Estimated by a model fitted to DFT

{"compound": "Immm Nb3B4(001)/Cmcm BaPdS2(010)", "method": "estimated r²SCAN+rVV10", "remark": "this method failed a lab check: work of separation", "work per unit area to separate the interface into two free surfaces [J m⁻²]": 2.1}
{"compound": "P-3m1 Ta2C(01-11)/Ima2 Ba2In2O5(100)", "method": "estimated r²SCAN+rVV10", "remark": "this method failed a lab check: work of separation", "work per unit area to separate the interface into two free surfaces [J m⁻²]": 2.9}
{"compound": "Ir(111)/Mo-terminated cubic perovskite-structured SrMoO3(001) interface", "method": "estimated r²SCAN+rVV10", "remark": "this method has passed no lab check, and failed one on pairs that react", "reversible work per unit area to separate the interface into two free surfaces [J m⁻²]": 2.8}
{"compound": "Fm-3m Co2MnGa(100) on P4/mmm TiAl(001)", "method": "estimated r²SCAN+rVV10", "work per unit area to separate the interface into two free surfaces [J m⁻²]": 6.1}
{"compound": "Pm-3m ErMg(110)/P-1 HfZrO4(001) [baddeleyite (001)]", "method": "estimated r²SCAN+rVV10", "remark": "this method failed a lab check: work of separation", "work per unit area to separate the interface into two free surfaces [J m⁻²]": 2.2}
{"compound": "I4/mmm Pt2Si(112)/Pnma SrSnO3(001)", "method": "estimated r²SCAN+rVV10", "remark": "this method failed a lab check: work of separation", "work per unit area to separate the interface into two free surfaces [J m⁻²]": 1.8}
{"compound": "R-3m KPrO2(0001)/I-42m Ag2BaGeS4(110)", "method": "estimated r²SCAN+rVV10", "work per unit area to separate the interface into two free surfaces [J m⁻²]": 0.7}
{"compound": "Pnma Ru2Si(100)/I41md TaP(103)", "method": "estimated r²SCAN+rVV10", "work per unit area to separate the interface into two free surfaces [J m⁻²]": 4.3}
{"compound": "P63/mmc WB2(0001)/Fm-3m Li3Sb(111)", "method": "estimated r²SCAN+rVV10", "remark": "this method failed a lab check: work of separation", "work per unit area to separate the interface into two free surfaces [J m⁻²]": 1.7}
{"compound": "Fm-3m Au(100)/Pm-3m Pd3Sn(100)", "method": "estimated r²SCAN+rVV10", "work per unit area to separate the interface into two free surfaces [J m⁻²]": 3.5}
{"compound": "P21/m HfTe3(001)/Fd-3m SrPd2(100)", "method": "estimated r²SCAN+rVV10", "work per unit area to separate the interface into two free surfaces [J m⁻²]": 1.5}
{"compound": "P63/mmc Ti2GaN(0001)/C2/m Zn2V2O7(110)", "method": "estimated r²SCAN+rVV10", "remark": "this method failed a lab check: work of separation", "work per unit area to separate the interface into two free surfaces [J m⁻²]": 4.3}
{"compound": "I41/amd WB(001)/C2/m Zn2V2O7(021)", "method": "estimated r²SCAN+rVV10", "remark": "this method failed a lab check: work of separation", "work per unit area to separate the interface into two free surfaces [J m⁻²]": 0.9}
{"compound": "Cmcm Y3Ge4(001) on I4/mmm TiGa3(112)", "method": "estimated r²SCAN+rVV10", "work per unit area to separate the interface into two free surfaces [J m⁻²]": 2.1}
{"compound": "I4/mmm MoSi2(001) on I4/mmm TiAl3(001)", "method": "estimated r²SCAN+rVV10", "work per unit area to separate the interface into two free surfaces [J m⁻²]": 3.5}
{"compound": "P42/mnm TiO2(101)/P42/mnm GeO2(110)", "method": "estimated r²SCAN+rVV10", "work per unit area to separate the interface into two free surfaces [J m⁻²]": 1}
{"compound": "Pm-3m TbMg(100)/Pm-3m ScPt3(110)", "method": "estimated r²SCAN+rVV10", "work per unit area to separate the interface into two free surfaces [J m⁻²]": 4.5}
{"compound": "P-6m2 MoP(10-10)/Cmce Ba2PdF6(100)", "method": "estimated r²SCAN+rVV10", "remark": "this method failed a lab check: work of separation", "work per unit area to separate the interface into two free surfaces [J m⁻²]": 0.8}
{"compound": "Fm-3m DyH2(110) on P63/mmc Ho(10-10)", "method": "estimated r²SCAN+rVV10", "work per unit area to separate the interface into two free surfaces [J m⁻²]": 1.6}
{"compound": "Fm-3m CaO(100)/I41/amd TiO2(101)", "method": "estimated r²SCAN+rVV10", "work per unit area to separate the interface into two free surfaces [J m⁻²]": 1.1}
{"compound": "Im-3m Mo(111)/P6322 BaAl2O4(0001)", "method": "estimated r²SCAN+rVV10", "remark": "this method failed a lab check: work of separation", "work per unit area to separate the interface into two free surfaces [J m⁻²]": 1.7}
{"compound": "Pnma SrCaSn(100)/Cmc21 Si2N2O(110)", "method": "estimated r²SCAN+rVV10", "work per unit area to separate the interface into two free surfaces [J m⁻²]": 2.3}
{"compound": "P63/mmc NiSb(0001) on R-3m CuInO2(01-12)", "method": "estimated r²SCAN+rVV10", "remark": "this method failed a lab check: work of separation", "work per unit area to separate the interface into two free surfaces [J m⁻²]": 1.9}
{"compound": "P63/mmc Ti3AlC2(0001) on I4/mmm Ca4As2O(001)", "method": "estimated r²SCAN+rVV10", "remark": "this method failed a lab check: work of separation", "work per unit area to separate the interface into two free surfaces [J m⁻²]": 1.5}
{"compound": "I41/amd WB(001)/Fm-3m LiCl(100)", "method": "estimated r²SCAN+rVV10", "remark": "this method failed a lab check: work of separation", "work per unit area to separate the interface into two free surfaces [J m⁻²]": 0.3}
{"compound": "Ce(111)/rock salt-structured HfN(110) interface", "method": "estimated r²SCAN+rVV10", "remark": "this method has passed no lab check, and failed one on pairs that react", "reversible work per unit area to separate the interface into two free surfaces [J m⁻²]": 3.5}
{"compound": "P63/mmc NiSb(10-11)/R-3m RbHoSe2(0001)", "method": "estimated r²SCAN+rVV10", "remark": "this method failed a lab check: work of separation", "work per unit area to separate the interface into two free surfaces [J m⁻²]": 0.4}
{"compound": "Fm-3m Cu(111)/Pnma BaCl2(001)", "method": "estimated r²SCAN+rVV10", "remark": "this method failed a lab check: work of separation", "work per unit area to separate the interface into two free surfaces [J m⁻²]": 0.5}
{"compound": "Ama2 Sr2SnS4(100)/Pnma Sr3SiO(100)", "method": "estimated r²SCAN+rVV10", "work per unit area to separate the interface into two free surfaces [J m⁻²]": 1.5}
{"compound": "Pnma PtGe(001)/Cmcm Sr3Sn2O7(100)", "method": "estimated r²SCAN+rVV10", "remark": "this method failed a lab check: work of separation", "work per unit area to separate the interface into two free surfaces [J m⁻²]": 1.1}
{"compound": "P63/mmc Tc(10-10)/P-1 CaGe2O5(100)", "method": "estimated r²SCAN+rVV10", "remark": "this method failed a lab check: work of separation", "work per unit area to separate the interface into two free surfaces [J m⁻²]": 1.8}
{"compound": "P63/mmc PdTe(10-10) on Ibam Ba2ZnSb2(010)", "method": "estimated r²SCAN+rVV10", "remark": "this method failed a lab check: work of separation", "work per unit area to separate the interface into two free surfaces [J m⁻²]": 0.7}